Estimated by a model fitted to DFT

formula & space group & system & theory & remark & result \\
\hline
AlN & - & complex formed by a substitutional Sr impurity at the Al site and a substitutional Ag impurity at the Al site (SrAl–AgAl) & ML-estimated HSE06 & shallow levels aren't counted & charge-state transition level (+1/0) referenced to the VBM 0.78 eV \\
alpha-Al$_2$O$_3$ & R-3c & complex formed by a substitutional Mo impurity at the Al site and a substitutional Cl impurity at the O site (MoAl–ClO) & estimated HSE06 & shallow levels aren't counted & charge-state transition level (+3/+2) referenced to the VBM 2.2 eV \\
Si & - & complex formed by a substitutional N atom and a substitutional I atom (NSi–ISi) & surrogate HSE06 & shallow levels aren't counted & charge-state transition level (+1/0) referenced to the VBM 0.98 eV \\
α-quartz SiO$_2$ & P3$_2$21 & complex formed by K at an interstitial site and a substitutional Cd impurity at the Si site (K$_\text{i}$–Cd$_\text{Si}$) & ML-predicted HSE06 & shallow levels aren't counted & charge-state transition level (-1/-3) referenced to the VBM 7.78 eV \\
cubic diamond (C) & - & complex formed by a substitutional Mg atom and a substitutional Ga atom (MgC–GaC) & estimated HSE06 & shallow levels aren't counted & acceptor ionization energy (0/-1) 1.68 eV \\
2H-MoS$_2$ & - & complex formed by N at an interstitial site and a substitutional Fe impurity at the Mo site (N$_\text{i}$–Fe$_\text{Mo}$) & surrogate HSE06 & shallow levels aren't counted & charge-state transition level (+1/0) referenced to the VBM 0.62 eV \\
cubic Y2O3 & Ia-3 & Sn on Y's site next to a vacancy of O & ML-HSE06 & shallow levels aren't counted & charge-state transition level (+2/+1) referenced to the VBM 2.93 eV \\
alpha-CaF$_2$ & - & complex formed by a substitutional Na impurity at the Ca site and a substitutional Li impurity at the Ca site (NaCa–LiCa) & surrogate HSE06 & shallow levels aren't counted & charge-state transition level (-1/-2) referenced to the VBM 1.98 eV \\
baddeleyite-type HfO$_2$ & - & complex formed by Fe at an interstitial site and a substitutional S impurity at the O site (Fe$_\text{i}$–S$_\text{O}$) & ML-predicted HSE06 & shallow levels aren't counted & charge-state transition level (+7/+5) referenced to the VBM 0.86 eV \\
3C-SiC & F-43m & complex formed by Cl at an interstitial site and a C-site vacancy (Cl$_\text{i}$–V$_\text{C}$) & ML-predicted HSE06 & shallow levels aren't counted & charge-state transition level (+3/+2) referenced to the VBM 0.58 eV \\
ceria (CeO2) & Fm-3m & vacancy of Ce next to interstitial C & ML-predicted HSE06 & shallow levels aren't counted & charge-state transition level (0/-2) referenced to the VBM 3.05 eV \\
HfZrO$_4$ & Pc & complex formed by Fe at an interstitial site and a Hf-site vacancy (Fe$_\text{i}$–V$_\text{Hf}$), an ordered alloy & ML-predicted HSE06 & shallow levels aren't counted & charge-state transition level (-1/-2) referenced to the VBM 2.98 eV \\
ZnTe & F-43m & Li on Zn's site next to interstitial Cr & surrogate HSE06 & shallow levels aren't counted & acceptor ionization energy (0/-1) 1.36 eV \\
MgO & - & complex formed by a substitutional Ni impurity at the Mg site and a substitutional Al impurity at the Mg site (NiMg–AlMg) & ML-estimated HSE06 & shallow levels aren't counted & charge-state transition level (+3/+2) referenced to the VBM 0.05 eV \\
β-Si$_3$N$_4$ & - & complex formed by a Si-site vacancy and a substitutional Hf impurity at the Si site (VSi–HfSi) & ML-predicted HSE06 & shallow levels aren't counted & charge-state transition level (-3/-4) referenced to the VBM 3.27 eV \\
h-BN & - & complex formed by Li at an interstitial site and a substitutional W impurity at the B site (Li$_\text{i}$–W$_\text{B}$) & estimated HSE06 & shallow levels aren't counted & charge-state transition level (+4/+3) referenced to the VBM 0.09 eV \\